1. amorphous Mg0.5La0.44W0.06O1.34: ML-r2SCAN+rVV10 (remark: a learned potential made the glass) Young's modulus 93 GPa